Approximate values from a learned model for materials that may not exist

| Compound | Symmetry | Case | Functional | Remark | Result |
|---|---|---|---|---|---|
| orthorhombic Sr6CaMg5Ga3Au7 | Cmm2 | - | ML-r²SCAN | - | plasma energy 3.00 eV |
| AuAlTe2 | Ibam | Sb on Te's site, in the growth that favours it most | ML-r2SCAN+rVV10 with HSE06 band edges | further charges may be stable | E_form (E_F at midgap) 1.24 eV |
| trigonal Co3Ir2In2Ga4 | P-3m1 | (0001) slab | ML-RPBE | - | RPBE-calculated adsorption energy E_ads for CO -1.40 eV |
| orthorhombic Pt3BBi | Pnma | - | ML-r2SCAN+rVV10 | - | plasma energy 3.65 eV |
| triclinic Sr8Co2Tc3Ge5O26 | P-1 | - | ML-r2SCAN+U | - | estimated E_gap 1.22 eV |
| V5Si3(110)/InGaZnO4(11-20) interface | - | - | ML-r2SCAN+rVV10 with HSE06 band edges | this method failed a lab check | n-SBH -0.14 eV |
| monoclinic Sn2O(C4O4)·H2O | C2/m | - | ML-r2SCAN+rVV10 | without LO-TO splitting | maximum zone-center phonon frequency (no LO-TO splitting) 3476 1/cm |
| hexagonal CaScCBr | P6_3mc | - | ML-HSE06 | - | estimated E_gap 2.01 eV |